Estimated by a model fitted to DFT

diamond-cubic Ge, Be–Cl complex (Be_Ge–Cl_Ge) | ML-predicted HSE | pair binding energy ((Be_Ge–Cl_Ge)′ from Be_Ge′′ + Cl_Ge^•, positive if bound): 1.27 eV
alpha-Al2O3 [No. 167], Zr–Cu complex (Zr_Al–Cu_i) | ML-estimated HSE | pair binding energy ((Zr_Al–Cu_i)^••• from Zr_Al^• + Cu_i^••, positive if bound): -0.69 eV
4H-SiC, Ag–P complex (Ag_C–P_C) | surrogate HSE | pair binding energy ((Ag_C–P_C)^× from Ag_C′ + P_C^•, positive if bound): 0.58 eV
h-BN, C–In complex (C_N–In_B) | surrogate HSE | pair binding energy ((C_N–In_B)′ from C_N′ + In_B^×, positive if bound): 0.41 eV
wurtzite AlN [P63mc], Sc on Al's site next to Se on N's site | ML-HSE | pair binding energy ((Sc_Al–Se_N)^× from Sc_Al^× + Se_N^×, positive if bound): 0.44 eV
bixbyite In2O3 [Ia-3], Br on O's site next to N on O's site | ML-HSE | pair binding energy ((Br_O–N_O)^••••• from Br_O^• + N_O^••••, positive if bound): -1.41 eV
diamond cubic Si [Fd-3m], interstitial Cr next to interstitial Li | ML-estimated HSE | pair binding energy ((Cr_i–Li_i)^• from Cr_i^× + Li_i^•, positive if bound): 0.34 eV
Cu2O [Pn-3m], Hf on Cu's site next to S on O's site | estimated HSE | pair binding energy (E_F at the VBM, positive if bound): -0.01 eV
2H-WS2, Ge–Hf complex (Ge_W–Hf_W) | surrogate HSE | pair binding energy (E_F at midgap, positive if bound): -0.32 eV
tetragonal SrTiO3 [No. 140], Hf–P complex (Hf_Ti–P_Ti) | ML-HSE | pair binding energy ((Hf_Ti–P_Ti)^• from Hf_Ti^× + P_Ti^•, positive if bound): -0.06 eV
monoclinic HfO2 [P21/c], As on Hf's site next to Sn on Hf's site | ML-estimated HSE | pair binding energy (E_F at the CBM, positive if bound): -0.66 eV
zinc-blende InP, O–Ti complex (O_P–Ti_In) | estimated HSE | pair binding energy (neutral pair from neutral constituents, positive if bound): 0.61 eV
HfZrO4 [No. 7], F–Be complex (F_O–Be_i), compositionally ordered alloy | ML-predicted HSE | pair binding energy ((F_O–Be_i)^••• from F_O^• + Be_i^••, positive if bound): -0.31 eV
tetragonal GeO2, complex formed by a Mg atom occupying a Ge lattice site and a vanadium interstitial defect | ML-HSE | pair binding energy (E_F at the CBM, positive if bound): 1.28 eV
monoclinic ZrO2 [P21/c], Be on Zr's site next to Sn on Zr's site | estimated HSE | pair binding energy (neutral pair from neutral constituents, positive if bound): 0.43 eV
rutile TiO2 [No. 136], Nb–Re complex (Nb_Ti–Re_Ti) | ML-estimated HSE | pair binding energy ((Nb_Ti–Re_Ti)′ from Nb_Ti^× + Re_Ti′, positive if bound): 0.13 eV